# Machine-learning estimates for known or invented materials (not first-principles results)

- Fe$_{6}$Au$_{5}$In (space group #71): ML-r2SCAN ρλ product along the least favorable axis 13.5 ×10⁻¹⁶ Ω m²
- InFe$_{3}$Pt (space group #25): ML-r2SCAN ρλ product along the least favorable axis 15.8 ×10⁻¹⁶ Ω m²
- Y$_{2}$NbRu$_{5}$Bi$_{2}$ (space group #127): ML-r2SCAN ρλ product along the least favorable axis 62 ×10⁻¹⁶ Ω m²
- Ga$_{3}$Cu$_{3}$Ni$_{5}$As$_{3}$ (space group #71): ML-r2SCAN ρλ product along the least favorable axis 20.9 ×10⁻¹⁶ Ω m²
- Sr$_{2}$Mg$_{22}$ScZn (space group #111): ML-r2SCAN ρλ product along the least favorable axis 26.8 ×10⁻¹⁶ Ω m²
- Ca$_{6}$Al$_{3}$Ag$_{3}$Rh$_{4}$ (space group #164): ML-r2SCAN ρλ product along the least favorable axis 30.8 ×10⁻¹⁶ Ω m²
- Ru$_{3}$Ir$_{5}$ (space group #119): ML-r2SCAN ρλ product along the least favorable axis 6.1 ×10⁻¹⁶ Ω m²
- La2Cu2Sb (space group P4/mbm): ML-r2SCAN ρλ product along the least favorable axis 29.7 ×10⁻¹⁶ Ω m²
- Ba$_{2}$YZn$_{4}$Ge$_{4}$ (space group #71): ML-r2SCAN ρλ product along the least favorable axis 80 ×10⁻¹⁶ Ω m²
- CuIrS$_{3}$ (space group #11): ML-r2SCAN ρλ product along the least favorable axis 101 ×10⁻¹⁶ Ω m²
- Ti$_{11}$Mo$_{2}$C$_{5}$N (space group #125): ML-r2SCAN ρλ product along the least favorable axis 28.9 ×10⁻¹⁶ Ω m²
- TiTa$_{11}$WSi$_{3}$B$_{14}$ (space group #59): ML-r2SCAN ρλ product along the least favorable axis 25.5 ×10⁻¹⁶ Ω m²
- AgBi$_{2}$Au (space group #59): ML-r2SCAN ρλ product along the least favorable axis 23.0 ×10⁻¹⁶ Ω m²
- HfTaAl$_{6}$V (space group #35): ML-r2SCAN ρλ product along the least favorable axis 38.3 ×10⁻¹⁶ Ω m²
- SnMo$_{2}$O (space group #65): ML-r2SCAN ρλ product along the least favorable axis 48.3 ×10⁻¹⁶ Ω m²
- Ca$_{2}$MgPt$_{2}$ (space group #71): ML-r2SCAN ρλ product along the least favorable axis 20.3 ×10⁻¹⁶ Ω m²